- HgSb16Ge7Se32 [P-43m, No. 215]: ML-HSEsol estimated Eg 0.9 eV
- IrCdF6 [R-3, No. 148]: ML-r²SCAN static dielectric constant κ 5.6
- GaSi2Sb [Cc], Sb vacancy: ML-r2SCAN with HSE06 band edges (remark: further charges may be stable) charge-state transition level (0/+) referenced to the VBM 0.2 eV
- LaInO3/BaSnO3 heterojunction, (001) orientation, at the in-plane lattice constant of LaScO3: an ML model of a dielectric-dependent hybrid with spin–orbit coupling (remark: this method failed a lab check) VBO (LaInO3 − BaSnO3) 0.7 eV